# Properties predicted by machine learning for real and hypothetical materials

Within ML-r2SCAN meta-GGA, Al in dilute solid solution in rhenium (P6_3/mmc) is found to have a solution enthalpy referenced to the pure solute element of -0.2 eV.